Estimates, from a fitted model

# ML-estimated incompressibility [GPa]; ML-estimated volume per atom [Å³]; ML-estimated linear thermal expansion coefficient [10⁻⁶/K]
BrIrO4 = 28, 16.07, 22.1
BaCe0.48Y0.52O2.925 = 110, 16.73, 8.5
Ag2Ga = 90, 16.64, 22.0
Ca4Mg6Sn2Ge3O20 = 110, 12.12, 8.9
Hf4Sn4Os = 130, 20.9, 9.0
Be21.99Sc0.01Re = 150, 8.42, 9.3
Ga4AsP12 = 67, 18.86, 8.5
AsO = 16, 17.43, 33.7
Cd3P4H8N2O12F4 = 40, 10.83, 15.9
La0.5Eu0.5 = 16, 43.4, 18.0
MnVH4O4 (I41/a) = 64, 8.61, 15.1
Ba2B = 15, 40.6, 18.5
Au2NCl3 = 17, 24.2, 29.8
Ag2Se0.04S0.96 = 61, 19.16, 21.8
InH2 = 16, 16.00, 25.8
NiTePbO6 = 150, 11.79, 6.8
Eu0.95La0.05Pd3B0.48 = 130, 16.45, 12.8
CaMg3Ti4O12 = 180, 10.25, 10.7
Hg0.87Fe0.13Se = 49, 26.7, 8.6
BaKF3 = 40, 20.4, 24.6
Eu(ISi)2 = 24, 31.4, 18.2
P8N (#136) = 35, 18.69, 8.4
Zr0.3Nb2.7Al0.9 = 170, 17.89, 8.4
CoW2 = 320, 13.99, 7.3